Every entry in this file is a machine-learned estimate of what the listed functional would return, not a calculated or measured result. Some random noise has been added.

Property: segregation energy (minimum dopant energy over interface sites minus its energy within the semiconductor); system: the MoN/Si (110) interface with a single nitrogen atom replacing Si (remark: an idealized interface); ML-estimated r2SCAN meta-GGA value: about -2.1 eV.
The value we adopt for the ML-estimated r2SCAN meta-GGA interface segregation energy (referenced to the dopant inside the semiconductor, negative if the best interface site attracts it) of tellurium at a site normally held by Si placed at the a-ScTaO₄-on-SiGe (001) interface (remark: an idealized interface; a learned potential made the glass) is -2.3 eV.
For a single hydrogen interstitial at the interface of a-La₀.₆Al₀.₄O₁.₅ on Ge (001) (remark: an idealized interface; a learned potential made the glass), the bulk-to-interface transfer energy (dopant energy at the best interface site minus that in the semiconductor) at the ML-estimated r2SCAN meta-GGA level of theory is -1.74 eV.
Within ML-estimated r2SCAN meta-GGA, the interface segregation energy (referenced to the dopant inside the semiconductor, negative if the best interface site attracts it) for tin substituting for Ge at the interface of a-Al₂Si₂O₇ on Ge (001) (remark: an idealized interface; a learned potential made the glass) comes to -0.2 eV.
Estimated segregation energy (minimum dopant energy over interface sites minus its energy within the semiconductor) for the boron interstitial at the junction of Er₃Si₅ and Si (110) (remark: an idealized interface) (ML-estimated r2SCAN meta-GGA): -4.76 eV.
The ML-estimated r2SCAN meta-GGA functional places the energy of segregation (dopant at the optimal interface site minus dopant in the semiconductor) for one hydrogen atom in an interstitial position at the interface of Si₃Ge (001) with an overlayer of a-HfO₂ (remark: an idealized interface; a learned potential made the glass) at about -1.17 eV.
Next is Mg₂La on Si (111) with the Ni_i defect at the interface (remark: an idealized interface), where ML-estimated r2SCAN meta-GGA puts the interfacial segregation energy (energy at the preferred interface site, taking the semiconductor interior as zero) at -1.73 eV.
As for the Pt_i defect where PdCu₃ meets Si (111) (remark: an idealized interface), the energy of segregation (dopant at the optimal interface site minus dopant in the semiconductor) with ML-estimated r2SCAN meta-GGA comes out at about -2.0 eV.
For a system consisting of zirconium at an interstitial site at the interface that Si (110) forms with VN (rock salt) (remark: an idealized interface), the ML-estimated r2SCAN meta-GGA minimum segregation energy (interface minus semiconductor interior, at the most favourable site) is about -1.9 eV.
The ML-estimated r2SCAN meta-GGA functional places the interfacial dopant segregation energy for a single molybdenum interstitial where Nb₃Ge meets Si (111) (remark: an idealized interface) at -3.0 eV.
For interstitial tungsten at the boundary between Si (110) and a film of PtSn₄ (remark: an idealized interface), ML-estimated r2SCAN meta-GGA gives the segregation energy as -2.0 eV.
The minimum segregation energy (interface minus semiconductor interior, at the most favourable site) for the Ni_i defect at the buried interface of a-ZrO₁.₇₁N₀.₁₉-covered SiGe₃ (001) (remark: an idealized interface; a learned potential made the glass), according to ML-estimated r2SCAN meta-GGA, is about -1.2 eV.
Estimated segregation energy (minimum dopant energy over interface sites minus its energy within the semiconductor) for a single iron interstitial sitting between the TaSn₂ (relaxed from COD 1527604) film and the Si (001) surface (remark: an idealized interface) (ML-estimated r2SCAN meta-GGA): about -1.9 eV.
Going by ML-estimated r2SCAN meta-GGA, the interfacial segregation energy (energy at the preferred interface site, taking the semiconductor interior as zero) for the AuZn (relaxed from COD 1510322)/Ge (001) heterointerface hosting sulfur at a site normally held by Ge (remark: an idealized interface) should be about -2.5 eV.
Based on ML-estimated r2SCAN meta-GGA, the segregation energy (negative when the best interface site is more stable than a site inside the semiconductor) for a single selenium atom replacing Si at the ZrCu₅/Si (111) interface (remark: an idealized interface) is estimated at -2.3 eV.
